Estimates for ideal, clean interfaces

At the surrogate r²SCAN+rVV10 level, hexagonal Pt2B (0001) deposited on trigonal SrSb2O6 (10-11) (remark: this method failed a lab check: work of separation) shows an interfacial work of separation of 1.6 J m⁻².